| Compound | Symmetry | Case | Method | Remark | Result |
|---|---|---|---|---|---|
| SbAg2HgTe4 | I-42m, No. 121 | - | ML-r2SCAN+rVV10 | - | energy of formation -0.02 eV per atom |
| FrZn2InTe4 | I-42m, No. 121 | - | ML-r2SCAN, without spin-orbit coupling, over all directions | - | mean electron mass 0.189 electron masses |
| In-Se-Ni glass (30 at.% Se and 9 at.% Ni, balance In) | - | - | ML-r2SCAN+rVV10 | a learned potential made the glass | formation energy -0.26 eV/atom |
| amorphous SiO2/HfO2 with a mixed-oxide dipole layer (50% Al, 50% V) | - | - | ML-r²SCAN | a learned potential made the glass; this method failed a lab check; the HfO2 is largely crystalline | threshold shift 0.029 V |
| C | P63/mmc, No. 194 | palladium dissolved at low concentration | ML-r2SCAN+rVV10 | - | heat of solution from its element 6.15 eV |
| 3C-Ag(110)/monoclinic ZnSiO3(110) | - | - | ML-r2SCAN+rVV10 | this method failed a lab check | work of separation 0.89 J/m² |
| Ta7In3Mo7Au3 | Cmmm, No. 65 | - | ML-r2SCAN+rVV10 | - | bulk modulus 182 GPa |
| Zr6SN | R32, No. 155 | - | ML-r²SCAN | - | resistivity at 300 K 184 μΩ cm |
| interface of InGaP (In content 18.75%) with SiGe (Ge content 50%), (110) orientation, at the in-plane lattice constant of Ge | - | - | ML-HSE06 + spin-orbit coupling | this method failed a lab check | hole barrier from the first layer into the second -0.59 eV |
| In0.5625Ga0.4375P/In0.5625Al0.4375P on InP(110) | - | - | ML-HSE06 + spin-orbit coupling | this method failed a lab check | electron barrier from the first layer into the second 0.38 eV |
| NaThS2 | R-3m, No. 166 | - | ML-r2SCAN+rVV10 | - | predicted band gap 0.00 eV |
| La2AuO5 | Pccn, No. 56 | - | ML-r2SCAN+rVV10 | - | energy of formation -2.45 eV per atom |